{"formula": "K3CaLi7S6", "sg": "C2/m", "case": "at 300 K", "xc": "ML-r2SCAN", "phonon frequency below which 90% of the heat is carried [cm^-1]": 187}
{"formula": "Dy3Au3Bi4", "sg": "#220", "case": "300 K", "xc": "ML-r2SCAN", "phonon frequency below which 90% of the heat is carried [cm^-1]": 57.1}